ML-r2SCAN+U predicts that Na2GaIO6 (space group P21/c, No. 14) has a formation energy per atom of -1.41 eV per atom.
ML-HSE06 with spin–orbit coupling predicts that the AlAsSb (31.25% Sb)–MgS0.3125Se0.5625Te0.125 heterointerface on InP(110) (remark: this method failed a lab check) has a band offset VBM(AlAs0.6875Sb0.3125) − VBM(MgS0.3125Se0.5625Te0.125) of 1.64 eV.